crystal & symmetry & functional & remark & predicted spin-orbit-corrected direct band-gap energy [eV] \\
\hline
C$_{10}$H$_{10}$N$_2$O$_7$S$_2$Zn$_2$ & C2/c, No. 15 & ML-HSE06 & - & 3.85 \\
MgCdSn$_2$As$_4$ (magnesium cadmium tin arsenide) & I$\bar{4}$, No. 82 & ML-r2SCAN+rVV10 & - & 0.38 \\
Ho(SeO$_3$)F & P2$_1$/c, No. 14 & ML-r2SCAN & 4f levels left out & 4.90 \\
Cs$_2$RbV$_3$Pb$_3$Se$_{12}$ & R3, No. 146 & ML-GW (G0W0 from r2SCAN) & - & 2.19 \\
Ge$_{10}$Si$_3$O$_{26}$ & P4$_2$/mnm, No. 136 & ML-HSE06 & - & 4.38 \\
Rb4Mg3AuBr8Cl5 & P-1 & ML-HSE06 & - & 1.87 \\
AgScGe$_2$S$_5$ & Cmc2$_1$, No. 36 & ML-r2SCAN & - & 1.11 \\
Rb$_6$BrCl$_5$ & C2/m, No. 12 & ML-r2SCAN+rVV10 & - & 5.22 \\